ML-r2SCAN predicts that the (11-20) facet of Y3PdSi2 in P-62m has a workfunction of 2.87 eV. ML-r2SCAN predicts that Be5CN2 in R-3m has an ε∞ (r2SCAN) of 5.37. ML-r2SCAN+rVV10 predicts that melt-quenched amorphous Hf0.58Mg0.42O0.86N0.48 (remark: a learned potential made the glass) has a Young modulus of 147 GPa. ML-DD-r2SCANH with spin-orbit coupling gives CaIn2Se4 in Fd-3m an estimated energy gap of 2.18 eV. ML-HSE06 predicts that Te on Br's site in Mg2BrCl3 in R-3m (remark: further charges may be stable) has a (0/−) defect level above the top of the valence band of 2.86 eV. ML-HSE06 predicts that SrZnMo2SeO7 in Cc has an electronic part of the relative permittivity (εel) of 3.52. ML-r2SCAN on a learned potential's paths predicts that Te migration by the interstitial mechanism in TlFe2CrTe3 in P21/m (path: the easiest) has a migration energy of 0.34 eV. ML-r2SCAN+rVV10 with HSE06 band edges predicts that Pnma Ru2Si(100) on P-3m1 La2O3(0001) (remark: this method failed a lab check) has an Ec − EF at the interface of 2.13 eV. ML-r2SCAN predicts that Th15Sc5Cu16Sn4 in P1 has an E_form of -0.26 eV/atom. ML-r2SCAN gives AlCo4Ir4Au in P4 a free-carrier plasma frequency of 3.97 eV. ML-r2SCAN gives amorphous SiO2/HfO2 with an oxide layer of B, at 10.9×10¹⁴ cations/cm² (remark: a learned potential made the glass; this method failed a lab check; the HfO2 is largely crystalline) a threshold-voltage change (ΔVTH) of -0.140 V. an ML model of a dielectric-dependent hybrid + spin-orbit coupling gives KTa0.25Nb0.75O3/PbTiO3 on SrZrO3(001) (remark: this method failed a lab check) a conduction band offset of the second layer with respect to the first layer of 0.24 eV.